# Surrogate-model predictions for known or invented materials

Calculations on chlorine at the sulfur position (Cl_{S}) in Sr2GeS4 in No. 62 with ML-r2SCAN with HSE06 band edges (remark: further charges may be stable) yield a transition level above valence band (0/-1) of 2.41 eV. Calculations on chlorine at the sulfur position (Cl_{S}) in ordered Mg0.2Zn0.8S in No. 156 with ML-r2SCAN with HSE06 band edges (remark: further charges may be stable) yield a transition level above valence band (0/-1) of 3.39 eV. Calculations on neodymium at the tellurium position (Nd_{Te}) in BaHgIn2Te4 in No. 125 with ML-hybrid DFT (HSE06) (remark: further charges may be stable; 4f levels left out) yield a transition level above valence band (0/-1) of 0.77 eV. With ML-r2SCAN with HSE06 band edges, we obtain for the hydrogen interstitial (H_{i}) in ZnPdF6 in No. 148 (remark: further charges may be stable) a transition level above valence band (0/-1) of 3.46 eV. With ML-r2SCAN with HSE06 band edges, we obtain for an indium-on-sulfur antisite (In_{S}) in RhInS3 in No. 62 (remark: further charges may be stable) a transition level above valence band (0/-1) of 1.39 eV. With ML-r2SCAN+rVV10 with HSE06 band edges, we obtain for a sulfur monovacancy (V_{S}) in PbGeS4 in No. 14 (remark: further charges may be stable) a transition level above valence band (0/-1) of 1.84 eV. Calculations on gallium at the silicon position (Ga_{Si}) in Zn2SiS4 in No. 62 with ML-hybrid DFT (HSE06) (remark: further charges may be stable) yield a transition level above valence band (0/-1) of 0.52 eV. Calculations on Pd on Cd's site in CdBeSi2N4 in I-4 with ML-hybrid DFT (HSE06) (remark: further charges may be stable) yield a transition level above valence band (0/-1) of 2.45 eV. Calculations on Li on Zn's site in Mg2ZnSeS2 in Cmc21 with ML-r2SCAN with HSE06 band edges (remark: further charges may be stable) yield a transition level above valence band (0/-1) of 1.04 eV. With ML-hybrid DFT (HSE06), we obtain for nitrogen at the oxygen position (N_{O}) in calcium carbonate in No. 167 (remark: further charges may be stable) a transition level above valence band (0/-1) of 3.08 eV. With ML-DFT (r2SCAN), we obtain for magnesium at the aluminum position (Mg_{Al}) in aluminium nitride in No. 186 (remark: further charges may be stable) a transition level above valence band (0/-1) of 0.86 eV. Calculations on nitrogen at the selenium position (N_{Se}) in Ba2B4Se13 in No. 14 with ML-r2SCAN with HSE06 band edges (remark: further charges may be stable) yield a transition level above valence band (0/-1) of 0.83 eV. Calculations on interstitial Ni in BN in F-43m with ML-hybrid DFT (HSE06) (remark: further charges may be stable) yield a transition level above valence band (0/-1) of 4.92 eV. Calculations on nitrogen at the oxygen position (N_{O}) in silver(I) sulfite in No. 14 with ML-hybrid DFT (HSE06) (remark: further charges may be stable) yield a transition level above valence band (0/-1) of 0.96 eV. Calculations on carbon at the oxygen position (C_{O}) in BaAl2Ge2O8 in No. 14 with ML-hybrid DFT (HSE06) (remark: further charges may be stable) yield a transition level above valence band (0/-1) of 4.19 eV. Calculations on a neodymium-on-sulfur antisite (Nd_{S}) in Nd2Cd6S9 in No. 157 with ML-DD-RSH-CAM (remark: further charges may be stable; 4f levels left out) yield a transition level above valence band (0/-1) of 2.92 eV. Calculations on the cerium self-interstitial (Ce_{i}) in Ce3Cu3Sb4 in No. 220 with ML-r2SCAN with HSE06 band edges (remark: further charges may be stable) yield a transition level above valence band (0/-1) of 0.90 eV. With ML-r2SCAN with HSE06 band edges, we obtain for the oxygen self-interstitial (O_{i}) in Na3Li9As4O16 in No. 137 (remark: further charges may be stable) a transition level above valence band (0/-1) of 3.25 eV. Calculations on carbon at the oxygen position (C_{O}) in K2CdO2 in No. 60 with ML-hybrid DFT (HSE06) (remark: further charges may be stable) yield a transition level above valence band (0/-1) of 2.75 eV. Calculations on interstitial O in Rb5IO6 in P31 with ML-r2SCAN with HSE06 band edges (remark: further charges may be stable) yield a transition level above valence band (0/-1) of 2.27 eV. Calculations on arsenic at the selenium position (As_{Se}) in Ga2CoAgSe7 in No. 2 with ML-r2SCAN with HSE06 band edges (remark: further charges may be stable) yield a transition level above valence band (0/-1) of 0.44 eV. Calculations on magnesium at the yttrium position (Mg_{Y}) in Ba2Y2O5 in No. 12 with ML-hybrid DFT (HSE06) (remark: further charges may be stable) yield a transition level above valence band (0/-1) of 0.84 eV. Calculations on iron at the indium position (Fe_{In}) in InYN2 in No. 122 with ML-r2SCAN+rVV10 with HSE06 band edges (remark: further charges may be stable) yield a transition level above valence band (0/-1) of 2.22 eV. With ML-r2SCAN with HSE06 band edges, we obtain for Sm vacancy in Sm2OS2 in P21/c (remark: further charges may be stable; 4f levels left out) a transition level above valence band (0/-1) of 0.78 eV. With ML-r2SCAN+rVV10 with HSE06 band edges, we obtain for a magnesium monovacancy (V_{Mg}) in ordered MgS0.5Se0.5 in No. 122 (remark: further charges may be stable) a transition level above valence band (0/-1) of 1.63 eV. With ML-r2SCAN+rVV10 with HSE06 band edges, we obtain for magnesium at the zinc position (Mg_{Zn}) in ZnGaAsS in No. 31 (remark: further charges may be stable) a transition level above valence band (0/-1) of 2.20 eV. With ML-r2SCAN with HSE06 band edges, we obtain for nitrogen at the oxygen position (N_{O}) in Ba3As2O8 in No. 166 (remark: further charges may be stable) a transition level above valence band (0/-1) of 2.83 eV. Calculations on the fluorine self-interstitial (F_{i}) in sodium antimony hexafluoride in No. 148 with ML-DD-RSH-CAM (remark: further charges may be stable) yield a transition level above valence band (0/-1) of 6.63 eV. With ML-hybrid DFT (HSE06), we obtain for nitrogen at the oxygen position (N_{O}) in MgNiO2 in No. 156 (remark: further charges may be stable) a transition level above valence band (0/-1) of 1.63 eV. With ML-hybrid DFT (HSE06), we obtain for a hydrogen-on-phosphorus antisite (H_{P}) in PHF2 in No. 19 (remark: further charges may be stable) a transition level above valence band (0/-1) of 2.96 eV. Calculations on fluorine at the tellurium position (F_{Te}) in beryllium telluride in No. 186 with ML-hybrid DFT (HSE06) (remark: further charges may be stable) yield a transition level above valence band (0/-1) of 1.90 eV. Calculations on gadolinium at the hafnium position (Gd_{Hf}) in lead hafnium oxide in No. 7 with ML-DD-RSH-CAM (remark: further charges may be stable; 4f levels left out) yield a transition level above valence band (0/-1) of 0.63 eV.